Estimates from a network trained on simulations for known or invented materials.

We ran ML-DFT (r2SCAN) on NaInSnF₆ (#12) and found that its vibrational Helmholtz free energy at 50 K is 40.5 meV per atom.

We ran ML-DFT (r2SCAN) on BaAu₂P₃ (#14) and found that its vibrational Helmholtz free energy at 50 K is 33.3 meV per atom.

When K₆IBr₅ (#12) is calculated with ML-r2SCAN+rVV10, the vibrational Helmholtz free energy at 50 K is 15.3 meV per atom.

When Ta₆Zn₃Pd₃Ru₂ (#198) is calculated with ML-DFT (r2SCAN), the vibrational Helmholtz free energy at 50 K is 27.3 meV per atom.

We ran ML-DFT (r2SCAN) on CaZn₂N₂ (#164) and found that its vibrational Helmholtz free energy at 50 K is 53.9 meV per atom.

We ran ML-r2SCAN+U on Hg₃SeOF₄ (#11) and found that its vibrational Helmholtz free energy at 50 K is 35.1 meV per atom.

We ran ML-r2SCAN+rVV10 on AsOF (#4) and found that its vibrational Helmholtz free energy at 50 K is 58.0 meV per atom.

When Ba₅Ho₈Ni₄O₂₁ (#82) is calculated with ML-r2SCAN+U, the vibrational Helmholtz free energy at 50 K is 51.0 meV per atom.

We ran ML-r2SCAN+U on Y2FeGaO6 (P21/c) and found that its vibrational Helmholtz free energy at 50 K is 63.2 meV per atom.

When Rb2PoO3 (Pnma) is calculated with ML-DFT (r2SCAN), the vibrational Helmholtz free energy at 50 K is 39.3 meV per atom.

When Ba3CdO4 (R-3c) is calculated with ML-DFT (r2SCAN), the vibrational Helmholtz free energy at 50 K is 34.2 meV per atom.

We ran ML-r2SCAN+rVV10 on ScUS₄ (#12) and found that its vibrational Helmholtz free energy at 50 K is 37.9 meV per atom.

We ran ML-DFT (r2SCAN) on Mg3Zr2O7 (P4bm) and found that its vibrational Helmholtz free energy at 50 K is 68.4 meV per atom.

When Cs₂GdTlO₄ (#64) is calculated with ML-DFT (r2SCAN), the vibrational Helmholtz free energy at 50 K is 37.5 meV per atom.

When InSi₂Te₄ (#31) is calculated with ML-r2SCAN+rVV10, the vibrational Helmholtz free energy at 50 K is 26.7 meV per atom.

We ran ML-DFT (r2SCAN) on Ba₄PdHf₂O₁₀ (#64) and found that its vibrational Helmholtz free energy at 50 K is 52.7 meV per atom.

We ran ML-r2SCAN+U on CoNiF₆ (#148) and found that its vibrational Helmholtz free energy at 50 K is 61.9 meV per atom.

When Co₄B₃ (#62) is calculated with ML-DFT (r2SCAN), the vibrational Helmholtz free energy at 50 K is 67.8 meV per atom.

We ran ML-r2SCAN+U on Ca3Co2Si4O14 (C2/c) and found that its vibrational Helmholtz free energy at 50 K is 84.1 meV per atom.

We ran ML-DFT (r2SCAN) on Mo2C (Pbcn) and found that its vibrational Helmholtz free energy at 50 K is 61.4 meV per atom.

When BaMnSn (P4/nmm) is calculated with ML-DFT (r2SCAN), the vibrational Helmholtz free energy at 50 K is 18.3 meV per atom.

When lithium scandate (LiScO₂) (#166) is calculated with ML-DFT (r2SCAN), the vibrational Helmholtz free energy at 50 K is 66.5 meV per atom.

When Ca₂TaZnAg₂F₁₄ (#4) is calculated with ML-DFT (r2SCAN), the vibrational Helmholtz free energy at 50 K is 44.4 meV per atom.

When Rh₂Al₉ (#14) is calculated with ML-DFT (r2SCAN), the vibrational Helmholtz free energy at 50 K is 43.2 meV per atom.

When CrMoF₇ (#20) is calculated with ML-r2SCAN+U, the vibrational Helmholtz free energy at 50 K is 59.0 meV per atom.

We ran ML-DFT (r2SCAN) on SrB₂O₂(OH)₄ (#15) and found that its vibrational Helmholtz free energy at 50 K is 167.1 meV per atom.

We ran ML-r2SCAN+rVV10 on Ca₂NI (#166) and found that its vibrational Helmholtz free energy at 50 K is 37.6 meV per atom.

We ran ML-r2SCAN+rVV10 on TeK (C2/m) and found that its vibrational Helmholtz free energy at 50 K is 14.8 meV per atom.

We ran ML-DFT (r2SCAN) on SrMgPt (Pnma) and found that its vibrational Helmholtz free energy at 50 K is 23.1 meV per atom.

We ran ML-DFT (r2SCAN) on Na₇VN₄ (#63) and found that its vibrational Helmholtz free energy at 50 K is 53.3 meV per atom.

We ran ML-DFT (r2SCAN) on Y₂Al₂GeSi (#38) and found that its vibrational Helmholtz free energy at 50 K is 36.6 meV per atom.

When Zr4Nb2Pd21Au3 (Fm-3m) is calculated with ML-DFT (r2SCAN), the vibrational Helmholtz free energy at 50 K is 24.8 meV per atom.